# Neural-network predictions for known or invented materials (not first-principles results)

| Crystal | Space group | Case | Theory | Remark | Result |
|---|---|---|---|---|---|
| CoGa$_{3}$(100) on a cubic zinc sulfide (100) substrate, lattice match 2 | - | - | ML-r2SCAN+rVV10 with HSE06 band edges | this method failed a lab check | Φ$_{Bn}$ 1.65 eV |
| (100)-oriented Cs$_{3}$MnF$_{7}$ surface | P4/mbm | from the bulk band edges | ML-r2SCAN+U | - | ionization potential 6.16 eV |